Estimated by a model fitted to DFT

1. orthorhombic Ca$_2$Si (001) grown on cubic LiBr (100): ML-estimated r2SCAN+rVV10 work of separation 0.55 J/m²
2. orthorhombic Y$_3$Ge$_4$ (001) grown on perovskite LaRhO$_3$ (100): ML-estimated r2SCAN+rVV10 (remark: this method failed a lab check: work of separation) work of separation 3.23 J/m²